ML estimates for real and hypothetical materials (not calculations).

SiGe (90.625% Ge)/SiGe (31.25% Ge) heterojunction (substrate: Si(110))
functional: ML-HSE06 + spin-orbit coupling
remark: this method failed a lab check
valence band offset of Si0.09375Ge0.90625 with respect to Si0.6875Ge0.3125: 0.64 eV

InGaAs (75% In)/In0.3125Al0.6875As0.5625Sb0.4375 heterojunction (substrate: GaAs0.875Sb0.125(001))
functional: ML-HSE06 + spin-orbit coupling
remark: this method failed a lab check
valence band offset of In0.75Ga0.25As with respect to In0.3125Al0.6875As0.5625Sb0.4375: -0.17 eV